These calculated values have been blurred a little, so none is exact

According to approximate HSE06, Al on Hf's site next to a vacancy of O in monoclinic HfO2 has a binding energy associated with Al_Hf(-1) + v_O(0) → Al_Hf–v_O(-1) of 0.02 eV.

At the approximate HSE06 level, N on O's site next to P on Si's site in ZrSiO4 in I41/amd shows a defect-pair binding energy for N_O(0) + P_Si(+1) → N_O–P_Si(+1) of 0.37 eV.

According to approximate HSE06, an interstitial O atom immediately neighbouring Si at a site normally held by La in hexagonal La2O3 (remark: the host may rearrange around Si_La–O_i(-3)) has a binding energy of the -3 complex of 0.47 eV.

At the approximate HSE06 level, a nearest-neighbor pair of N on the O site and Hf replacing an Al atom in theta-Al2O3 shows a binding energy associated with Hf_Al(0) + N_O(-1) → Hf_Al–N_O(-1) of 0.31 eV.

According to approximate HSE06, the nearest-neighbour configuration of N on the O sublattice and Ga at an interstitial site in beta-Ga2O3 (remark: N_O–Ga_i(+4) may not be converged) has a binding energy (positive if they attract) (Fermi level at the host's own trapped hole's level) of -3.29 eV.

At the approximate HSE06 level, a complex of a vacancy on the Ge site and interstitial F in germanium shows a binding energy at E_F = the conduction band's bottom of 0.48 eV.